Estimates for ideal, clean interfaces

HgPo (100) grown on VRh3 (111); estimated r²SCAN+rVV10; ideal work of separation (W_sep): 2.52 J m⁻²
NbSb2 (001) grown on TmMg (100); estimated r²SCAN+rVV10; ideal work of separation (W_sep): 3.09 J m⁻²
Ti3SiC2 (0001) grown on MnPS3 (001); estimated r²SCAN+rVV10 (remark: this method failed a lab check: work of separation); ideal work of separation (W_sep): 3.29 J m⁻²
orthorhombic BiVO4 (010) grown on Cr2O3 (01-12); estimated r²SCAN+rVV10; ideal work of separation (W_sep): 1.75 J m⁻²